Within ML-r²SCAN with HSE06 band edges, RhSi/CdS (0001) (remark: this method failed a lab check) is found to have a barrier height ΦBn of 0.33 eV.

Within ML-r²SCAN with HSE06 band edges, Mg₂La/AlSb (001) (remark: this method failed a lab check) is found to have a barrier height ΦBn of 0.58 eV.

ZrB₁₂/ZnO (0001) was studied in ML-r²SCAN with HSE06 band edges (remark: this method failed a lab check), where its barrier height ΦBn equals -0.77 eV.

LaS/CdS (000-1) was studied in ML-r²SCAN with HSE06 band edges (remark: this method failed a lab check), where its barrier height ΦBn equals 0.17 eV.

Within ML-r²SCAN with HSE06 band edges, ZrGa₂/4H-SiC (000-1) (remark: this method failed a lab check) is found to have a barrier height ΦBn of 1.55 eV.

Within ML-r²SCAN with HSE06 band edges, TaIr on c-BN(110) (remark: this method failed a lab check) is found to have a barrier height ΦBn of 3.09 eV.

ZrRh₃/diamond (001) was studied in ML-r²SCAN with HSE06 band edges (remark: this method failed a lab check), where its barrier height ΦBn equals 4.29 eV.

Within ML-r²SCAN with HSE06 band edges, VIr/InGaAs₂ (001) (remark: this method failed a lab check) is found to have a barrier height ΦBn of -0.03 eV.